# ML estimates

When CuZn(110) bonded to YPO4(100) is calculated with ML-r²SCAN+rVV10 with HSE06 band edges, the n-SBH is 3.56 eV.
We ran ML-r²SCAN+rVV10 with HSE06 band edges on CuPd(110) on BaWO4(101) (scheelite structure) and found that its n-SBH is 2.89 eV.
When Li(110) bonded to CaTiO3(001) is calculated with ML-r²SCAN+rVV10 with HSE06 band edges, the n-SBH is -0.08 eV.
We ran ML-r²SCAN+rVV10 with HSE06 band edges on Pd(001) bonded to ZnF2(100) and found that its n-SBH is 1.88 eV.
When RuAl(110) bonded to HfGeO4(112) is calculated with ML-r²SCAN+rVV10 with HSE06 band edges, the n-SBH is 2.63 eV.
We ran ML-r²SCAN+rVV10 with HSE06 band edges on Ag(001) bonded to NaF(110) and found that its n-SBH is 3.65 eV.
When Ti(0001) bonded to Y2Si2O7(110) is calculated with ML-r²SCAN+rVV10 with HSE06 band edges, the n-SBH is 1.58 eV.
When Au(111) on KMgF3(110) (cubic perovskite structure) is calculated with ML-r²SCAN+rVV10 with HSE06 band edges, the n-SBH is 4.29 eV.
We ran ML-r²SCAN+rVV10 with HSE06 band edges on Bi(0001) bonded to Si-terminated La2SiO5(010) and found that its n-SBH is 2.64 eV.
When Os(0001) bonded to TiO2-terminated BaTiO3(001) is calculated with ML-r²SCAN+rVV10 with HSE06 band edges, the n-SBH is 0.19 eV.
When TiN(001) bonded to SnO2(101) is calculated with ML-r²SCAN+rVV10 with HSE06 band edges, the n-SBH is -0.41 eV.
When Cu(111) on CaO(001) (rock salt structure) is calculated with ML-r²SCAN+rVV10 with HSE06 band edges, the n-SBH is 2.85 eV.